## rhombohedral MoS2(0001)/Ge2As2Te5(0001) stack
ML-r2SCAN+rVV10 with HSE06 band edges results
valence band offset (MoS2 relative to Ge2As2Te5): -0.79 eV

## RbCaF3(100)/Ge2ON2(100) stack
ML-r2SCAN+rVV10 with HSE06 band edges results
valence band offset (RbCaF3 relative to Ge2ON2): -1.04 eV

## MnTe(10-10)/Rb2PtS2(001) stack
ML-r2SCAN+rVV10 with HSE06 band edges results
valence band offset (MnTe relative to Rb2PtS2): -0.59 eV

## ZnGeAs2(110)/MoSe2(0001) stack
ML-r2SCAN+rVV10 with HSE06 band edges results
valence band offset (ZnGeAs2 relative to MoSe2): 0.21 eV

## YInO3(10-10)/Si(100) stack
ML-r2SCAN+rVV10 with HSE06 band edges results
valence band offset (YInO3 relative to Si): -2.88 eV

## Fm-3m NaBr(100) on Pnma LaScO3(001)
ML-r2SCAN+rVV10 with HSE06 band edges results
valence band offset (NaBr relative to LaScO3): -0.62 eV

## Fm-3m CsH(100) on I4/mmm Cs2HgO2(001)
ML-r2SCAN+rVV10 with HSE06 band edges results
valence band offset (CsH relative to Cs2HgO2): 0.79 eV

## InP(100)/orthorhombic CsPbBr3(010) stack
ML-r2SCAN+rVV10 with HSE06 band edges results
valence band offset (InP relative to CsPbBr3): -0.03 eV

## YScO3(100)/K2Pt(110) stack, fit 2
ML-r2SCAN+rVV10 with HSE06 band edges results
valence band offset (YScO3 relative to K2Pt): -2.21 eV

## Mg2NF(001)/BaI2(001) stack
ML-r2SCAN+rVV10 with HSE06 band edges results
valence band offset (Mg2NF relative to BaI2): 0.90 eV

## P-3m1 MgI2(01-11) on P21/c Mg3P2O8(011), fit 2
ML-r2SCAN+rVV10 with HSE06 band edges results
valence band offset (MgI2 relative to Mg3P2O8): 2.63 eV

## SiO2(100) [I-42d]/trigonal SiO2(10-10) stack
ML-r2SCAN+rVV10 with HSE06 band edges results
valence band offset (film relative to the substrate): -0.01 eV

## Ca4Sb2O(001)/ScVO4(101) stack
ML-r2SCAN+rVV10 with HSE06 band edges results
valence band offset (Ca4Sb2O relative to ScVO4): 4.15 eV

## P21/c NdPO4(001) on P63/mmc MoTe2(0001)
ML-r2SCAN+rVV10 with HSE06 band edges results
remark: 4f levels left out
valence band offset (NdPO4 relative to MoTe2): -3.28 eV

## NaInSe2(10-14)/Cu2S(100) stack
ML-r2SCAN+rVV10 with HSE06 band edges results
valence band offset (NaInSe2 relative to Cu2S): -0.74 eV

## LaOBr(001)/SrAgAs(0001) [P63/mmc] stack
ML-r2SCAN+rVV10 with HSE06 band edges results
valence band offset (LaOBr relative to SrAgAs): -4.94 eV